These calculated values have been blurred a little, so none is exact.

We report the approximate HSE06 hybrid DFT E_b (positive = bound) for neutral defects for substitutional O next to a native C interstitial in cubic diamond (carbon) as 9.31 eV.
With exchange and correlation described by approximate r2SCAN meta-GGA, the 3D migration barrier for interstitial Fe (Feᵢ) diffusion in zinc-blende aluminium arsenide (q = 0, unpaired electrons: 2) is about 1.0 eV.
The segregation energy from bulk Si obtained with approximate r2SCAN meta-GGA for In incorporated on Ge or Si sites at the boundary between the Si₀.₅Ge₀.₅ layer and the underlying Si(001) (0.84·10¹⁴ at./cm²) (remark: the alloy is an ordered stand-in) is -0.2 eV.
The approximate HSE06 hybrid DFT result for the E_b (positive = bound) for Fermi energy at the conduction band edge of a La atom occupying an Al lattice site next to a Si atom occupying an Al lattice site in corundum (aluminium oxide) (remark: some electrons of La_Al–Si_Al(-3) may be the host's own; some electrons of Si_Al(-3) may be the host's own) is 0.75 eV.
